We used a machine-learned model to estimate what the named method would give for every value below; these are not calculations or measurements. Some random noise has been added.

Checked the ML-HSE06 pair dissociation energy (energy needed to split the neutral pair into isolated neutral defects) for the nearest-neighbour configuration of Bi substituting for O and an interstitial Ru atom in Cu2O and got about 2.2 eV.
For one Cl atom in place of a host O atom next to the O monovacancy in ZrSiO4 (I41/amd), we find the ML-HSE06 binding energy (neutral pair relative to its separate neutral parts, positive if bound) to be 1.13 eV.
The ML-HSE06 number for the defect binding energy (pair and separate parts all uncharged, positive means bound) of the La-on-Ga substitution paired with a single Ag interstitial at nearest-neighbour distance in wurtzite GaN is 0.5 eV.
The ML-HSE06 value of the binding energy for a vacancy on the Zn sublattice in ZnSe (F-43m) after capturing a single S interstitial (remark: all defects neutral) is 2.0 eV.
